Surrogate-model predictions

α-quartz GeO<sub>2</sub> (#152), hafnium incorporated on the germanium sublattice complexed with titanium incorporated on the germanium sublattice | ML-predicted HSE06 hybrid DFT (remark: shallow levels aren't counted) | donor level (+1/0) above E<sub>v</sub> 0.59 eV
diamond cubic Si (Fd-3m), interstitial Co next to interstitial Cr | estimated HSE06 hybrid DFT (remark: shallow levels aren't counted) | double donor level (+2/+1) above E<sub>v</sub> 0.43 eV
C-type Sc<sub>2</sub>O<sub>3</sub>, tantalum incorporated on the scandium sublattice complexed with a vanadium interstitial | ML-estimated HSE06 hybrid DFT | E<sub>b</sub> (neutral defects, energy cost of separating the pair) 1.05 eV
Cu<sub>2</sub>O (#224), fluorine incorporated on the oxygen sublattice complexed with tin incorporated on the copper sublattice | ML-predicted HSE06 hybrid DFT (remark: shallow levels aren't counted) | donor level (+1/0) above E<sub>v</sub> 0.17 eV
monoclinic HfO2 (P21/c), Be on Hf's site next to a vacancy of Hf | estimated HSE06 hybrid DFT | E<sub>b</sub> (Be<sub>Hf</sub>′′ + V<sub>Hf</sub>′′′ → (Be<sub>Hf</sub>–V<sub>Hf</sub>)′′′′′, energy cost of separating the pair) 0.03 eV
ordered zinc blende SiGe (#216), interstitial bismuth (Bi<sub>i</sub>) diffusion, neutral | ML-HSE06 hybrid DFT | migration barrier 1.49 eV
wurtzite GaN (P63mc), Mn on Ga's site next to interstitial Ni | surrogate HSE06 hybrid DFT (remark: shallow levels aren't counted) | donor level (+1/0) above E<sub>v</sub> 1.22 eV
ZrSiO<sub>4</sub> (#141), magnesium incorporated on the zirconium sublattice complexed with sodium incorporated on the silicon sublattice | surrogate HSE06 hybrid DFT (remark: shallow levels aren't counted) | transition level (-3/-4) above E<sub>v</sub> 3.22 eV
anatase TiO<sub>2</sub> (#141), interstitial arsenic (As<sub>i</sub>) diffusion, +3 charge state | ML-predicted r2SCAN meta-GGA | migration barrier 1.44 eV
3C-SiC (#216), chlorine incorporated on the carbon sublattice complexed with chlorine incorporated on the carbon sublattice | ML-estimated HSE06 hybrid DFT | E<sub>b</sub> (Cl<sub>C</sub><sup>•</sup> + Cl<sub>C</sub><sup>•</sup> → (Cl<sub>C</sub>–Cl<sub>C</sub>)<sup>••</sup>, energy cost of separating the pair) 0.23 eV
fluorite CaF<sub>2</sub>, oxygen incorporated on the fluorine sublattice complexed with tin incorporated on the calcium sublattice | surrogate HSE06 hybrid DFT | E<sub>b</sub> (O<sub>F</sub>′ + Sn<sub>Ca</sub><sup>••</sup> → (O<sub>F</sub>–Sn<sub>Ca</sub>)<sup>•</sup>, energy cost of separating the pair) 2.58 eV
wurtzite ZnO (P63mc), In on Zn's site next to interstitial N | estimated HSE06 hybrid DFT (remark: shallow levels aren't counted) | donor level (+1/0) above E<sub>v</sub> 1.07 eV
wurtzite AlN (P63mc), C on Al's site next to La on Al's site | estimated HSE06 hybrid DFT | E<sub>b</sub> (E<sub>F</sub> at midgap, energy cost of separating the pair) 0.82 eV
GaAs, silicon incorporated on the gallium sublattice complexed with a chromium interstitial | estimated HSE06 hybrid DFT | E<sub>b</sub> (neutral defects, energy cost of separating the pair) 0.2 eV
sphalerite (ZnS), chlorine incorporated on the sulfur sublattice complexed with molybdenum incorporated on the zinc sublattice | ML-predicted HSE06 hybrid DFT | E<sub>b</sub> (neutral defects, energy cost of separating the pair) 1.19 eV
cubic In<sub>2</sub>O<sub>3</sub>, beryllium incorporated on the indium sublattice complexed with the indium vacancy | ML-HSE06 hybrid DFT | E<sub>b</sub> (Be<sub>In</sub><sup>×</sup> + V<sub>In</sub><sup>×</sup> → (Be<sub>In</sub>–V<sub>In</sub>)<sup>×</sup>, energy cost of separating the pair) 1.2 eV
molybdenite (MoS<sub>2</sub>) (#194), carbon incorporated on the sulfur sublattice complexed with gallium incorporated on the molybdenum sublattice | estimated HSE06 hybrid DFT | E<sub>b</sub> (C<sub>S</sub><sup>×</sup> + Ga<sub>Mo</sub>′ → (C<sub>S</sub>–Ga<sub>Mo</sub>)′, energy cost of separating the pair) 0.58 eV
ZnTe, titanium incorporated on the zinc sublattice complexed with a vanadium interstitial | ML-predicted HSE06 hybrid DFT (remark: shallow levels aren't counted) | triple donor level (+3/+2) above E<sub>v</sub> 0.11 eV
monoclinic Ga<sub>2</sub>O<sub>3</sub>, aluminum incorporated on the gallium sublattice complexed with a nitrogen interstitial | ML-predicted HSE06 hybrid DFT (remark: shallow levels aren't counted) | triple donor level (+3/+2) above E<sub>v</sub> 0.22 eV
2H-WSe<sub>2</sub> (#194), nitrogen incorporated on the selenium sublattice complexed with rhenium incorporated on the tungsten sublattice | ML-predicted HSE06 hybrid DFT | E<sub>b</sub> (N<sub>Se</sub>′ + Re<sub>W</sub><sup>•</sup> → (N<sub>Se</sub>–Re<sub>W</sub>)<sup>×</sup>, energy cost of separating the pair) 0.42 eV
C (Fd-3m), Ge on C's site next to Pd on C's site | ML-predicted HSE06 hybrid DFT (remark: shallow levels aren't counted) | acceptor level (0/-1) above E<sub>v</sub> 3.08 eV
alpha-Al2O3 (R-3c), Cd on Al's site next to a vacancy of Al | surrogate HSE06 hybrid DFT | E<sub>b</sub> (Cd<sub>Al</sub>′ + V<sub>Al</sub><sup>•</sup> → (Cd<sub>Al</sub>–V<sub>Al</sub>)<sup>×</sup>, energy cost of separating the pair) 0.89 eV
wurtzite BeO (#186), interstitial platinum (Pt<sub>i</sub>) diffusion, +1 charge state | ML-HSE06 hybrid DFT | migration barrier 1.22 eV
HfZrO4 (Pc), Na on Zr's site next to Ti on Hf's site, an ordered alloy | ML-HSE06 hybrid DFT | E<sub>b</sub> (Na<sub>Zr</sub>′ + Ti<sub>Hf</sub><sup>×</sup> → (Na<sub>Zr</sub>–Ti<sub>Hf</sub>)′, energy cost of separating the pair) 0.49 eV
InGaZnO<sub>4</sub> (#10), boron incorporated on the indium sublattice complexed with cadmium incorporated on the gallium sublattice, alloy with ordered site occupancy | surrogate HSE06 hybrid DFT | E<sub>b</sub> (B<sub>In</sub><sup>×</sup> + Cd<sub>Ga</sub><sup>×</sup> → (B<sub>In</sub>–Cd<sub>Ga</sub>)<sup>×</sup>, energy cost of separating the pair) 0.61 eV
CuAu-I ordered InGaAs<sub>2</sub>, niobium incorporated on the indium sublattice complexed with a cobalt interstitial, alloy with ordered site occupancy | surrogate HSE06 hybrid DFT | E<sub>b</sub> (Nb<sub>In</sub><sup>×</sup> + Co<sub>i</sub><sup>•</sup> → (Nb<sub>In</sub>–Co<sub>i</sub>)<sup>•</sup>, energy cost of separating the pair) 0.3 eV
α-quartz SiO2 (P3221), P on Si's site next to Re on Si's site | ML-estimated HSE06 hybrid DFT (remark: shallow levels aren't counted) | triple donor level (+3/+2) above E<sub>v</sub> 0.78 eV
A-La<sub>2</sub>O<sub>3</sub>, gallium incorporated on the lanthanum sublattice complexed with the lanthanum vacancy | estimated HSE06 hybrid DFT (remark: shallow levels aren't counted) | acceptor level (0/-1) above E<sub>v</sub> 1.13 eV
InP, nitrogen incorporated on the phosphorus sublattice complexed with sodium incorporated on the indium sublattice | ML-HSE06 hybrid DFT | E<sub>b</sub> (E<sub>F</sub> at the CBM, energy cost of separating the pair) 0.59 eV
h-BN (P63/mmc), interstitial Fe next to interstitial O | ML-HSE06 hybrid DFT | E<sub>b</sub> (Fe<sub>i</sub><sup>×</sup> + O<sub>i</sub><sup>×</sup> → (Fe<sub>i</sub>–O<sub>i</sub>)<sup>×</sup>, energy cost of separating the pair) 3.2 eV
MgO, sodium incorporated on the magnesium sublattice complexed with a chromium interstitial | ML-predicted HSE06 hybrid DFT | E<sub>b</sub> (neutral defects, energy cost of separating the pair) 5.44 eV
2H-WS2 (P63/mmc), B on W's site next to Se on S's site | ML-HSE06 hybrid DFT | E<sub>b</sub> (B<sub>W</sub>′′ + Se<sub>S</sub><sup>×</sup> → (B<sub>W</sub>–Se<sub>S</sub>)′′, energy cost of separating the pair) 0.09 eV